Predictions of a model fitted to DFT for possibly hypothetical materials

ordered Cd0.5Zn0.5Te (P-4m2), vacancy on the zinc sublattice
functional: ML-HSE06
remark: further charges may be stable
transition level above valence band (0/-1): 0.32 eV

TlBS3 (P2_1/c), vacancy on the boron sublattice
functional: ML-r2SCAN with HSE06 band edges
remark: further charges may be stable
transition level above valence band (0/-1): 0.75 eV

Ca3Sn2 (P4_32_12), vacancy on the calcium sublattice
functional: ML-HSE06
remark: further charges may be stable
transition level above valence band (0/-1): 0.02 eV

Li4ZrSn4O12 (Pnma), aluminum dopant on a tin site
functional: ML-HSE06
remark: further charges may be stable
transition level above valence band (0/-1): 0.94 eV

CrCu3O6 (P4/ncc), phosphorus dopant on a chromium site
functional: ML-r2SCAN with HSE06 band edges
remark: further charges may be stable
transition level above valence band (0/-1): 0.83 eV

CuBSe2 (Pna2_1), fluorine dopant on a selenium site
functional: ML-r2SCAN with HSE06 band edges
remark: further charges may be stable
transition level above valence band (0/-1): 1.37 eV

AlN (P63mc), Ni on Al's site
functional: ML-HSE06
remark: further charges may be stable
transition level above valence band (0/-1): 2.09 eV

germanium disulphide (GeS2) (I4_1/acd), fluorine dopant on a sulfur site
functional: ML-HSE06
remark: further charges may be stable
transition level above valence band (0/-1): 2.02 eV